## Pd$_2$ErSi$_2$ (I4/mmm, No. 139)
ML-r²SCAN results
remark: 4f levels left out
predicted energy gap: 0.00 eV

## amorphous Si35Al34La31 oxynitride with 31% N
ML-r²SCAN results
remark: a learned potential made the glass
predicted band gap including tail states: 3.09 eV